Estimates, from a fitted model

# ML-estimated formation enthalpy per atom [eV atom⁻¹]
Nd$_2$C$_2$O$_7$ (P4$_1$2$_1$2, tetragonal): -2.8
ClMn: -1.0
AlFO: -3.7
Ca7N8 (P-1): -0.8
Mn0.16Sb0.84O2: -1.6
In$_2$PdO$_4$: -1.5
Ce$_6$SrBaSi$_8$O$_{27}$: -3.5
In$_6$TbLiSe$_{11}$: -0.9
CaSrNb2O7: -3.2
LuAg: -0.28
La$_2$S$_3$O$_9$: -2.4
Br8PdSb2: -0.57
Pt$_3$P: -0.37
Bi$_2$NiS$_4$: -0.38
Zn$_6$Y$_4$MgSe$_{13}$: -1.4
Ge$_{0.92}$Si$_{0.08}$O$_2$: -2.0